# Output of a DFT surrogate for possibly hypothetical materials

monolayer TiS3 on Td-MoTe2 by ML-r2SCAN+rVV10 with HSE06 band edges (remark: this method failed a lab check) → n-type Schottky barrier 0.35 eV
Nb2CS2/1L h-BN by ML-r2SCAN+rVV10 with HSE06 band edges (remark: this method failed a lab check) → n-type Schottky barrier 3.98 eV
tin(101)/1L tin selenide by ML-r2SCAN+rVV10 with HSE06 band edges (remark: this method failed a lab check) → n-type Schottky barrier 0.74 eV
palladium(100)/1L bismuth telluride by ML-r2SCAN+rVV10 with HSE06 band edges (remark: this method failed a lab check) → n-type Schottky barrier -0.38 eV
tantalum(110)/1L hafnium diselenide by ML-r2SCAN+rVV10 with HSE06 band edges (remark: this method failed a lab check) → n-type Schottky barrier 0.30 eV
copper(111)/1L tin monosulfide by ML-r2SCAN+rVV10 with HSE06 band edges (remark: this method failed a lab check) → n-type Schottky barrier 0.90 eV
Td-MoTe2/1L α-In2Se3 (octahedral indium down) by ML-r2SCAN+rVV10 with HSE06 band edges (remark: this method failed a lab check) → n-type Schottky barrier -0.18 eV
ruthenium aluminide (110)/1L bismuth oxyiodide by ML-r2SCAN+rVV10 with HSE06 band edges (remark: this method failed a lab check) → n-type Schottky barrier -0.47 eV
rhodium ditelluride/1L zirconium trisulfide by ML-r2SCAN+rVV10 with HSE06 band edges (remark: this method failed a lab check) → n-type Schottky barrier 0.48 eV
aluminum(111)/1L tin monoxide by ML-r2SCAN+rVV10 with HSE06 band edges (remark: this method failed a lab check) → n-type Schottky barrier 1.57 eV
titanium carbide (100)/1L tin monosulfide by ML-r2SCAN+rVV10 with HSE06 band edges (remark: this method failed a lab check) → n-type Schottky barrier 1.35 eV
monolayer GaS on Co(0001) by ML-r2SCAN+rVV10 with HSE06 band edges (remark: this method failed a lab check) → n-type Schottky barrier 0.64 eV